Surrogate-model predictions

- P3121 IrGe4 (10-10) grown on I4/mcm CoSn2 (101): estimated r2SCAN+rVV10 work of interfacial separation 1.67 J m⁻²
- Fd-3m ScNi2(100) on P6422 TaSi2(10-10): estimated r2SCAN+rVV10 work of interfacial separation 4.73 J m⁻²
- Im-3m W (110) grown on P42/mnm MgH2 (101): estimated r2SCAN+rVV10 (remark: this method failed a lab check: work of separation) work of interfacial separation 2.48 J m⁻²
- Pm-3m ThRh3(100) on I4/m Nb4N5(100): estimated r2SCAN+rVV10 work of interfacial separation 3.31 J m⁻²
- Fm-3m Pt (110) grown on P63/mmc WB2 (0001): estimated r2SCAN+rVV10 work of interfacial separation 5.79 J m⁻²
- V (110) on a polar orthorhombic hafnia-type HfO2 (100) substrate: estimated r2SCAN+rVV10 (remark: this method failed a lab check: a work of adhesion's change between two substrates) work of separation (WoS) 2.78 J m⁻²
- Fm-3m AcH2 (110) grown on Cmc21 BaZnF4 (010): estimated r2SCAN+rVV10 (remark: this method failed a lab check: work of separation) work of interfacial separation 1.25 J m⁻²
- Pm-3m VTc (111) grown on P-3m1 SrZn2P2 (0001): estimated r2SCAN+rVV10 (remark: this method failed a lab check: work of separation) work of interfacial separation 3.27 J m⁻²
- Ag (001) on a BaF2 (110) substrate: estimated r2SCAN+rVV10 (remark: this method failed a lab check: a work of adhesion's change between two substrates) work of separation (WoS) 0.37 J m⁻²
- Pmmn Cu3Sn(021) on Pm-3m RbCaF3(100): estimated r2SCAN+rVV10 (remark: this method failed a lab check: work of separation) work of interfacial separation 0.5 J m⁻²
- Y(0001) on Al2O3(100) (β-gallia structure): estimated r2SCAN+rVV10 (remark: this method failed a lab check: a work of adhesion's change between two substrates) work of separation (WoS) 0.91 J m⁻²
- P-6m2 MoC (10-10) grown on Fm-3m Ni (110): estimated r2SCAN+rVV10 work of interfacial separation 4.44 J m⁻²
- Fm-3m YH2 (111) grown on I4/mcm CoSn2 (101): estimated r2SCAN+rVV10 work of interfacial separation 1.42 J m⁻²
- I-4 ZnGa2S4 (100) grown on R-3m CdCN2 (01-12): estimated r2SCAN+rVV10 work of interfacial separation 0.35 J m⁻²
- Co(0001) on B-ended TaB2(0001) (aluminium diboride structure): estimated r2SCAN+rVV10 (remark: this method has passed no lab check, and failed one on pairs that react) work of separation (WoS) 4.39 J m⁻²
- F-43m NiMnSb (100) grown on F-43m InAs (100): estimated r2SCAN+rVV10 (remark: this method failed a lab check: work of separation) work of interfacial separation 2.15 J m⁻²
- P63/mmc Cr2AlC (0001) grown on C2/m CuAl (10-1): estimated r2SCAN+rVV10 work of interfacial separation 4.03 J m⁻²
- C2/m Ni3Sn4 (20-1) grown on P4/mmm NbIr (110): estimated r2SCAN+rVV10 work of interfacial separation 3.55 J m⁻²
- P-4m2 AlGaAs2 (100) [zincblende (110)] grown on Fm-3m Li3Sb (110): estimated r2SCAN+rVV10 work of interfacial separation 0.87 J m⁻²
- Fd-3m YRh2 (111) grown on R-3m Y2C (0001): estimated r2SCAN+rVV10 work of interfacial separation 2.42 J m⁻²
- F-43m TiPtSn (110) grown on I-42d AgGaTe2 (110): estimated r2SCAN+rVV10 work of interfacial separation 1.84 J m⁻²
- Fm-3m Pb (100) grown on 4H SiC (11-20): estimated r2SCAN+rVV10 (remark: this method failed a lab check: work of separation) work of interfacial separation 1.29 J m⁻²
- Fm-3m Pt (100) grown on Pm-3m TiIr3 (110): estimated r2SCAN+rVV10 work of interfacial separation 5.61 J m⁻²
- Pnma NiGe (101) grown on F-43m ZnSe (111)A: estimated r2SCAN+rVV10 (remark: this method failed a lab check: work of separation) work of interfacial separation 0.97 J m⁻²